Estimated by a model fitted to DFT

{"compound": "InSb(100) grown on SiC2N4(100)", "method": "ML-r2SCAN+rVV10", "work of separation per unit area [J m⁻²]": 1.5}
{"compound": "Nb3Te(100) grown on Rb2S(110)", "method": "ML-r2SCAN+rVV10", "remark": "this method failed a lab check: work of separation", "work of separation per unit area [J m⁻²]": 1.11}
{"compound": "Ti3AlN(100) grown on InAs(110)", "method": "ML-r2SCAN+rVV10", "remark": "this method failed a lab check: work of separation", "work of separation per unit area [J m⁻²]": 1.61}
{"compound": "HfIr3(111) grown on Sm(0001)", "method": "ML-r2SCAN+rVV10", "work of separation per unit area [J m⁻²]": 4.03}
{"compound": "Co2AlSi2(01-11) grown on Nb2Se9(001)", "method": "ML-r2SCAN+rVV10", "remark": "this method failed a lab check: work of separation", "work of separation per unit area [J m⁻²]": 1.21}
{"compound": "P63/mmc PdTe(10-10) on Fm-3m GeTe(110)", "method": "ML-r2SCAN+rVV10", "remark": "this method failed a lab check: work of separation", "work of separation per unit area [J m⁻²]": 0.83}
{"compound": "Sn(110) grown on BP(111)A", "method": "ML-r2SCAN+rVV10", "remark": "this method failed a lab check: work of separation", "work of separation per unit area [J m⁻²]": 1.54}
{"compound": "P63/mcm Sc5Si3(10-10) on Pbcn CaNb2O6(100)", "method": "ML-r2SCAN+rVV10", "remark": "this method failed a lab check: work of separation", "work of separation per unit area [J m⁻²]": 1.64}
{"compound": "Hf5Te4(100) grown on V(110)", "method": "ML-r2SCAN+rVV10", "work of separation per unit area [J m⁻²]": 2.08}
{"compound": "Fd-3m Fe3O4(100) on Pn-3m Cu2O(110)", "method": "ML-r2SCAN+rVV10", "remark": "this method failed a lab check: work of separation", "work of separation per unit area [J m⁻²]": 1.46}
{"compound": "BP(110) grown on Ag2O3(010)", "method": "ML-r2SCAN+rVV10", "work of separation per unit area [J m⁻²]": 4.74}
{"compound": "TaB2(0001) grown on TmMg(100)", "method": "ML-r2SCAN+rVV10", "work of separation per unit area [J m⁻²]": 4.28}
{"compound": "Au(110) grown on Rh2P(110)", "method": "ML-r2SCAN+rVV10", "work of separation per unit area [J m⁻²]": 2.37}
{"compound": "Al(001)/Ti-terminated CaTiO3(010) stack", "method": "ML-r2SCAN+rVV10", "remark": "this method failed a lab check: a work of adhesion's change between two substrates", "interface separation energy [J m⁻²]": 1.31}
{"compound": "KF(100) grown on Ca4Bi2O(001)", "method": "ML-r2SCAN+rVV10", "work of separation per unit area [J m⁻²]": 0.46}
{"compound": "Cs2O(0001) grown on BaMg2P2(0001)", "method": "ML-r2SCAN+rVV10", "work of separation per unit area [J m⁻²]": 0.26}
{"compound": "Rh(111)/NiGe(210) stack", "method": "ML-r2SCAN+rVV10", "remark": "this method has passed no lab check, and failed one on pairs that react", "interface separation energy [J m⁻²]": 3.54}
{"compound": "Nb2Se(001) grown on ZrGeO4(001)", "method": "ML-r2SCAN+rVV10", "remark": "this method failed a lab check: work of separation", "work of separation per unit area [J m⁻²]": 1.02}
{"compound": "Ni3N(11-21) grown on LaCuOSe(101)", "method": "ML-r2SCAN+rVV10", "remark": "this method failed a lab check: work of separation", "work of separation per unit area [J m⁻²]": 1.58}
{"compound": "Ag(110) grown on YbPd(111)", "method": "ML-r2SCAN+rVV10", "work of separation per unit area [J m⁻²]": 2.4}
{"compound": "ZnAs(010) grown on SrCN2(01-12)", "method": "ML-r2SCAN+rVV10", "work of separation per unit area [J m⁻²]": 0.63}
{"compound": "Ce(111)/NbSi2(11−21) stack", "method": "ML-r2SCAN+rVV10", "remark": "this method has passed no lab check, and failed one on pairs that react", "interface separation energy [J m⁻²]": 3.12}
{"compound": "Au(111) grown on Nb3Al2C(100)", "method": "ML-r2SCAN+rVV10", "work of separation per unit area [J m⁻²]": 3.31}
{"compound": "CoGe2(201) grown on NaRhO2(0001)", "method": "ML-r2SCAN+rVV10", "remark": "this method failed a lab check: work of separation", "work of separation per unit area [J m⁻²]": 0.89}
{"compound": "TbZn(111) grown on AlAsO4(0001)", "method": "ML-r2SCAN+rVV10", "remark": "this method failed a lab check: work of separation", "work of separation per unit area [J m⁻²]": 3.57}
{"compound": "MoP(10-11) grown on TaB(001)", "method": "ML-r2SCAN+rVV10", "work of separation per unit area [J m⁻²]": 5.88}
{"compound": "NbRu(110) grown on MgCu2(100)", "method": "ML-r2SCAN+rVV10", "work of separation per unit area [J m⁻²]": 3.36}
{"compound": "Ag2ZnSnS4(110) grown on Sr2ZnN2(110)", "method": "ML-r2SCAN+rVV10", "work of separation per unit area [J m⁻²]": 0.95}
{"compound": "Ta3B2(100) grown on WSi2(001)", "method": "ML-r2SCAN+rVV10", "work of separation per unit area [J m⁻²]": 4.84}
{"compound": "RbAgO(101) grown on Ba3MgNb2O9(0001)", "method": "ML-r2SCAN+rVV10", "work of separation per unit area [J m⁻²]": 0.96}
{"compound": "P212121 BaSiO3(001) on P42/mnm ZnF2(101)", "method": "ML-r2SCAN+rVV10", "work of separation per unit area [J m⁻²]": 1.11}
{"compound": "InTe(110) grown on CaTe(100)", "method": "ML-r2SCAN+rVV10", "remark": "this method failed a lab check: work of separation", "work of separation per unit area [J m⁻²]": 0.42}